Estimates for ideal, clean interfaces

Compound & Functional & Remark & Result \\
\hline
Li3As(10-10) [P63/mmc]/BaSi2O5(100) [Pnma] interface & ML-predicted r²SCAN+rVV10 & - & work of separation (WoS) 0.71 J m⁻² \\
Bi(0001) on HfC(001) (rock salt structure) & ML-predicted r²SCAN+rVV10 & this method has passed no lab check, and failed one on pairs that react & interfacial cleavage energy 0.75 J m⁻² \\
Nb(110) [Im-3m]/MnGa(001) [P4/mmm] interface & ML-predicted r²SCAN+rVV10 & - & work of separation (WoS) 4.36 J m⁻² \\
Ni2B(112) (CuAl2 type)/Nb(110) interface & ML-predicted r²SCAN+rVV10 & this method has passed no lab check, and failed one on pairs that react & interfacial cleavage energy 4.66 J m⁻² \\
P-6m2 NbN(10-10) on Pm-3n Nb3Sn(100) & ML-predicted r²SCAN+rVV10 & - & work of separation (WoS) 2.81 J m⁻² \\
TbHg(100) [Pm-3m]/CaZnF4(101) [I41/a] interface & ML-predicted r²SCAN+rVV10 & this method failed a lab check: work of separation & work of separation (WoS) 2.36 J m⁻² \\
Au(111) [Fm-3m]/CuI(110) [F-43m] interface & ML-predicted r²SCAN+rVV10 & this method failed a lab check: work of separation & work of separation (WoS) 0.73 J m⁻² \\
Nb(111) [Im-3m]/Pt2Si(101) [I4/mmm] interface & ML-predicted r²SCAN+rVV10 & - & work of separation (WoS) 4.34 J m⁻² \\
VTc(110) [Pm-3m]/La2Sn2O7(100) [Fd-3m] interface & ML-predicted r²SCAN+rVV10 & this method failed a lab check: work of separation & work of separation (WoS) 1.91 J m⁻² \\
Y-terminated YB2(0001) (aluminium diboride type)/Pt3Sn(111) interface & ML-predicted r²SCAN+rVV10 & this method has passed no lab check, and failed one on pairs that react & interfacial cleavage energy 3.78 J m⁻² \\
In(110) [I4/mmm]/ScRh3(110) [Pm-3m] interface & ML-predicted r²SCAN+rVV10 & - & work of separation (WoS) 3.39 J m⁻² \\
Pmmn Cu3Ge(001) on P-3m1 SrZn2As2(10-11) & ML-predicted r²SCAN+rVV10 & this method failed a lab check: work of separation & work of separation (WoS) 1.16 J m⁻² \\